Rough figures, taken from calculations and perturbed at random.

Applied to PdS2 on WS2, approximate r2SCAN+rVV10 with HSE06 band edges gives the electron barrier from the lower sheet into the upper as about 0.0 eV.
In the approximate r2SCAN+rVV10 with HSE06 band edges description of BiOBr on In2Se3-tet, the electron barrier from the lower sheet into the upper is about -0.8 eV.
The entry for a vertical In2Se3-oct/HfSeS heterostructure of monolayers records the approximate r2SCAN+rVV10 with HSE06 band edges electron barrier from the lower sheet into the upper as -0.3 eV.
This section concerns CH on WS2, whose electron barrier from the lower sheet into the upper in approximate r2SCAN+rVV10 with HSE06 band edges is 2.59 eV.
Approximate r2SCAN+rVV10 with HSE06 band edges puts the electron barrier from the lower sheet into the upper for a vertical ZrSeS/Sb2Te3 heterostructure of monolayers at about -0.41 eV.
For reference, the approximate r2SCAN+rVV10 with HSE06 band edges electron barrier from the lower sheet into the upper for a vertical MoSTe/HfSe2 heterostructure of monolayers (remark: unreliable, as it has next to no gap) is about 1.39 eV.
Checked the approximate r2SCAN+rVV10 with HSE06 band edges electron barrier from the lower sheet into the upper for a vertical GeBi2Te4/BiTeCl heterostructure of monolayers (remark: unreliable, as it has next to no gap) and got about 0.96 eV.
Note that the approximate r2SCAN+rVV10 with HSE06 band edges electron barrier from the lower sheet into the upper for a vertical SnSe2/Mo0.25W0.75S2 heterostructure of monolayers is -0.58 eV.
Our approximate r2SCAN+rVV10 with HSE06 band edges estimate of the electron barrier from the lower sheet into the upper for a vertical SnO/WSi2N4 heterostructure of monolayers is 1.18 eV.
With the approximate r2SCAN+rVV10 with HSE06 band edges functional, the electron barrier from the lower sheet into the upper for a vertical Mo0.25W0.75S2/WTe2 heterostructure of monolayers works out to -0.53 eV.
According to approximate r2SCAN+rVV10 with HSE06 band edges, the electron barrier from the lower sheet into the upper for MgPSe3 on BiTeBr equals 1.28 eV.
Our approximate r2SCAN+rVV10 with HSE06 band edges estimate of the electron barrier from the lower sheet into the upper for a vertical MoSTe/MoSSe heterostructure of monolayers is about 0.2 eV.
What does approximate r2SCAN+rVV10 with HSE06 band edges give for the electron barrier from the lower sheet into the upper of phosphorene on Mo0.5W0.5Se2? 0.07 eV.
The value we adopt for the approximate r2SCAN+rVV10 with HSE06 band edges electron barrier from the lower sheet into the upper of a vertical HfSSe/WTeSe heterostructure of monolayers is -0.92 eV.
Within the approximate r2SCAN+rVV10 with HSE06 band edges approximation, the electron barrier from the lower sheet into the upper for SnS2 on CdI2 takes the value about -1.0 eV.
